Ag5Ga4 [I4/mmm]; ML-r²SCAN; electronic DOS g(E_F) 0.28 per eV per atom
RaSr3Zn2Ga3Ge3N3 [P-1]; ML-r2SCAN+rVV10; single-crystal elastic constant C44 38 GPa